Estimates, from a fitted model

Columns: ML-estimated band gap [eV]; ML-estimated Debye temperature Θ_D [K]; ML-estimated thermal conductivity [W/(cm K)]; ML-estimated Vickers hardness [HV]; ML-estimated high-frequency dielectric constant
Ba₂.₈₂Cd₀.₁₈Dy₂Au₄S₁₆: 1.9 197 0.0081 210 6.3
InO₅.₆₄S₀.₃₆SbSr₂: 3.3 330 0.0133 510 3.9
YbMnS₃ (ytterbium manganese sulfide): 1.1 289 0.0173 330 9
Cs3SiSe3: 3.0 128 0.0053 100 4.0
Sr₂.₇₁La₀.₂₉Sn₀.₅₈Bi₂.₄₂Se₈: 0.74 197 0.00461 120 12
Ge₂NCl: 2.3 262 0.0403 260 6.1
V2Cu2.96Hg0.04O8: 2.0 379 0.0236 554 4.6
In₂Mn₀.₈Ni₀.₂O₄ (indium manganese nickel oxide): 2.6 407 0.065 795 4.0
NdV₀.₉₅N₀.₀₅O₄: 3.5 391 0.060 553 3.9
NaY₀.₃Al₀.₇Te₂ (sodium yttrium aluminum telluride): 2.0 175 0.0069 150 6.2
GaAs0.8Bi0.2: 0.50 289 0.063 490 14
Cu2PdSe2O8: 2.1 283 0.0272 400 4.1
Cr₁.₆In₀.₄Te₃ (chromium indium telluride): 0.17 192 0.0139 270 13
Cd3Bi2(SeCl4)2: 2.9 166 0.0051 74 4.9
C₄H₁₉Rb₁₉Hg₇N₄Se₁₉: 2.1 143 0.0051 90 4.1
SrNi₂F₆ (strontium nickel fluoride): 5.6 383 0.0320 280 2.1
Na₂In₀.₅Ga₁.₅GeS₆: 3.2 241 0.0123 230 4.3
MnCu2O2: 2.1 309 0.0279 330 6.7
ZnNiP₂O₇: 4.8 538 0.0310 795 2.9
Cs2NaAuCl6 (Fm-3m): 2.0 152 0.0065 110 3.2
Sn₀.₀₅Yb₀.₀₁Pb₀.₉₉Se₀.₉₅ (tin ytterbium lead selenide): 0.20 169 0.0135 54 24
ReTeSe (F4̄3m, #216): 0.79 251 0.066 410 16
RbFe₂Na₃Se₅ (rubidium iron sodium selenide): 1.1 183 0.0131 130 5.1
CdCr₂Te₄ (cadmium chromium telluride): 0.68 189 0.0219 240 10
AsSeBr: 2.0 153 0.0129 61 7.5
NaPrSe₂ (sodium praseodymium selenide): 2.8 237 0.0226 170 5.5
Mg₀.₆₈Cd₀.₃₂Se (magnesium cadmium selenide): 3.2 223 0.0269 140 4.7
La₃AsSe₅Br₂: 2.0 206 0.0070 190 6.5
Na₂Sn₂S₅ (sodium tin sulfide): 2.2 240 0.0120 120 5.2
GaGeSe (R3̄m, #166): 1.4 235 0.109 290 9
CsGeAsS₅: 2.6 193 0.0102 130 4.7
K3DyGe2O7: 4.9 354 0.0187 410 2.8